Machine-learning estimates, not calculations

Ta2AlC(0001)/Nb3Pt(100) interface by ML-predicted r2SCAN+rVV10 → work of separation 5.39 J/m²
VTc(110)/K2PtS2(001) interface by ML-predicted r2SCAN+rVV10 (remark: this method failed a lab check: work of separation) → work of separation 0.48 J/m²
Pm-3m VTc(110) on P6222 NbSi2(0001) by ML-predicted r2SCAN+rVV10 → work of separation 5.01 J/m²
Rh2O3(001)/Na2Te(110) interface by ML-predicted r2SCAN+rVV10 → work of separation 1.67 J/m²
Sm2O2Se(01-11)/LaScO3(100) interface by ML-predicted r2SCAN+rVV10 → work of separation 1.2 J/m²
monoclinic MoO2(10-1)/ZnPtF6(01-12) interface by ML-predicted r2SCAN+rVV10 (remark: this method failed a lab check: work of separation) → work of separation 1.11 J/m²
Pnma SrCO3(001) on Pnma LaInO3(110) by ML-predicted r2SCAN+rVV10 → work of separation 1.15 J/m²
ThRh3(111)/RuP2(010) interface by ML-predicted r2SCAN+rVV10 (remark: this method failed a lab check: work of separation) → work of separation 4.23 J/m²
β-Co(111)/Ga4GeO8(20-1) interface by ML-predicted r2SCAN+rVV10 (remark: this method failed a lab check: work of separation) → work of separation 0.67 J/m²
Fe3O4(100)/Cu3TaTe4(100) interface by ML-predicted r2SCAN+rVV10 (remark: this method failed a lab check: work of separation) → work of separation 0.83 J/m²
Im-3m Nb(100) on I4/mmm Na4OI2(001) by ML-predicted r2SCAN+rVV10 (remark: this method failed a lab check: work of separation) → work of separation 0.53 J/m²
Zr(0001) on Mo-ended Mo3Si(110) (A15 structure) by ML-predicted r2SCAN+rVV10 (remark: this method has passed no lab check, and failed one on pairs that react) → work of separation 4.44 J/m²
ZrOS(110)/ZnGeAs2(110) interface by ML-predicted r2SCAN+rVV10 → work of separation 1.14 J/m²
HfPdSn(110)/CuInS2(110) interface by ML-predicted r2SCAN+rVV10 → work of separation 1.73 J/m²
LuS(100)/ThRh3(100) interface by ML-predicted r2SCAN+rVV10 → work of separation 3.28 J/m²
LaNi2(111)/Al(111) interface by ML-predicted r2SCAN+rVV10 → work of separation 2.56 J/m²
Re(0001)/BeO(0001)A interface by ML-predicted r2SCAN+rVV10 (remark: this method failed a lab check: work of separation) → work of separation 2.15 J/m²
Pm-3m PaIr3(100) on I41/amd YSi2(001) by ML-predicted r2SCAN+rVV10 → work of separation 6.53 J/m²
I4/m Ti5Se4(100) on P-3m1 Co2AlSi2(0001) by ML-predicted r2SCAN+rVV10 → work of separation 1.23 J/m²
C2/m TaSb2(20-1) on P63/mmc Ti(10-11) by ML-predicted r2SCAN+rVV10 → work of separation 2.97 J/m²
PtCoO2(0001)/ZrSe2(0001) interface by ML-predicted r2SCAN+rVV10 (remark: this method failed a lab check: work of separation) → work of separation 2.42 J/m²
Bi2Te3(0001)/Ag2SiS3(10-1) interface by ML-predicted r2SCAN+rVV10 → work of separation 0.24 J/m²
Ti5Se4(100)/tetragonal MoO2(100) interface by ML-predicted r2SCAN+rVV10 → work of separation 1.83 J/m²
I4/mmm Tb2O2Te(103) on I4/mmm Bi2O2Te(103) by ML-predicted r2SCAN+rVV10 → work of separation 1.29 J/m²